{"formula": "junction between GaSb0.9375As0.0625 and AlSb0.3125As0.6875, coherently strained to (001)-oriented In0.375Ga0.625As", "xc": "ML-HSE06 with spin–orbit coupling", "remark": "this method failed a lab check", "valence band discontinuity ΔE_v (positive if higher in GaAs0.0625Sb0.9375) [eV]": 1.1}
{"formula": "Ge0.875Sn0.125/Si0.53125Ge0.46875 on Si0.5Ge0.5(110)", "xc": "ML-HSE06 with spin–orbit coupling", "remark": "this method failed a lab check", "valence band discontinuity ΔE_v (positive if higher in Ge0.875Sn0.125) [eV]": 0.8}
{"formula": "GaAs/Al0.3125Ga0.6875As0.4375P0.5625 on InP(001)", "xc": "ML-HSE06 with spin–orbit coupling", "remark": "this method failed a lab check", "valence band discontinuity ΔE_v (positive if higher in GaAs) [eV]": 0.3}
{"formula": "junction between Hg0.0625Zn0.0625Mg0.875Te and Hg0.6875Zn0.3125Se0.0625Te0.9375, coherently strained to (110)-oriented In0.75Al0.25Sb", "xc": "ML-HSE06 with spin–orbit coupling", "remark": "this method failed a lab check", "valence band discontinuity ΔE_v (positive if higher in Hg0.0625Zn0.0625Mg0.875Te) [eV]": -0.9}
{"formula": "junction between GaP and Al0.375In0.625P, coherently strained to (001)-oriented GaAs", "xc": "ML-HSE06 with spin–orbit coupling", "remark": "this method failed a lab check", "valence band discontinuity ΔE_v (positive if higher in GaP) [eV]": 0.3}
{"formula": "junction between Ga0.8125In0.1875P and Ga0.375Al0.625P, coherently strained to (001)-oriented In0.375Ga0.625As", "xc": "ML-HSE06 with spin–orbit coupling", "remark": "this method failed a lab check", "valence band discontinuity ΔE_v (positive if higher in In0.1875Ga0.8125P) [eV]": 0.3}
{"formula": "junction between ZnS0.3125Se0.1875Te0.5 and In0.1875Al0.8125As0.9375Sb0.0625, coherently strained to (110)-oriented Sn", "xc": "ML-HSE06 with spin–orbit coupling", "remark": "this method failed a lab check", "valence band discontinuity ΔE_v (positive if higher in ZnS0.3125Se0.1875Te0.5) [eV]": -0.3}
{"formula": "junction between GaSb0.625As0.375 and GaSb0.6875As0.3125, coherently strained to (001)-oriented In0.4375Al0.5625As0.375P0.625", "xc": "ML-HSE06 with spin–orbit coupling", "remark": "this method failed a lab check", "valence band discontinuity ΔE_v (positive if higher in GaAs0.375Sb0.625) [eV]": -0.1}